Neural-network predictions for materials that may not exist

With ML-r2SCAN with HSE06 band edges, we obtain for Ti2AlC on Ga2AsSb(001) (remark: this method failed a lab check) an Ec − EF at the interface of 0.00 eV.
Calculations on BiV3Se3(101) surface (space group Imma) with ML-r2SCAN+rVV10 yield a γ_surf of 0.59 J/m².
Calculations on YPtAl (space group Pbcm) with ML-r2SCAN meta-GGA yield a ħω_p of 3.21 eV.
Calculations on Ba7Au5 (space group C2/m) with ML-r2SCAN meta-GGA (remark: without LO-TO splitting) yield a maximum zone-center phonon frequency (no LO-TO splitting) of 110 cm⁻¹.
With ML-r2SCAN+rVV10, we obtain for amorphous N89H11 at 1.936 g/cm³ (remark: a learned potential made the glass) a formation energy per atom of -0.04 eV/atom.
Calculations on a film of Nb3Sn on GaN(000-1) with ML-r2SCAN with HSE06 band edges (remark: this method failed a lab check) yield an Ec − EF at the interface of 0.79 eV.
Calculations on YNi4Al3 (space group R-3m) with ML-r2SCAN meta-GGA yield a K0 of 124 GPa.
Calculations on SrAgSi(100) surface (space group P213) with ML-DFT (PBEsol) yield a γ_surf of 0.86 J/m².